* Ca3SbN (space group P6_3/mmc), antimony-site phosphorus: ML-r2SCAN+rVV10 with HSE06 band edges (remark: further charges may be stable) transition level below conduction band (+1/0) 1.66 eV
* C7H8N4S (space group P21): ML-r2SCAN+rVV10 shifted to the HSE06 gap Abbe number 15.4
* Fr2SCl4 (space group I4/mmm): ML-r2SCAN+rVV10 electron mass (in the ab plane) 0.75 m_e
* Ag2Cu2CrSe4 (space group I-42m): ML-r2SCAN hydrostatic bulk modulus 51 GPa